Values estimated by a neural network for real and hypothetical materials.

InAs/In₀.₁₂₅Al₀.₄₃₇₅Ga₀.₄₃₇₅Sb heterojunction (substrate: GaSb(110))
functional: ML-HSE06 with spin–orbit coupling
remark: this method failed a lab check
conduction-band offset (In₀.₁₂₅Al₀.₄₃₇₅Ga₀.₄₃₇₅Sb minus InAs): 1.30 eV